Output of a DFT surrogate (not simulated directly).

Compound, Space group, Case, Functional, Remark, Result
monoclinic In2GeSe4, No. 12, -, ML-r2SCAN+rVV10, -, hole mass 0.34 m_e
monoclinic ScP2O2N3, No. 14, -, ML-DFT (r2SCAN), without LO-TO splitting, highest zone-center phonon frequency 1193 cm-1
GdCu(PbO3)2F, P-1, -, ML-DFT (r2SCAN), -, hole mass 3.8 m_e
"Nb3La/a-Al2O3 interface, with 4.5 interfacial O atoms per nm²", -, -, ML-DFT (r2SCAN), a learned potential made the glass, unrelaxed work of separation 2.58 J/m²
monoclinic tantalum pentoxide (100) surface, No. 15, -, ML-DFT (r2SCAN), -, ionization energy 7.65 eV
CrB on CdTe(110), -, -, ML-DFT (r2SCAN), -, interface energy 2.26 J/m²
rhombohedral intermetallic Ca3Au4, No. 148, "point defect Vac(Ca)⁰, Ca-rich chemical potentials", ML-DFT (r2SCAN), -, formation energy 2.46 eV
Zr-terminated CaZrO3(010) covered by TiAl(101), -, -, ML-r2SCAN+rVV10, this method failed a lab check, work of separation 1.70 J/m²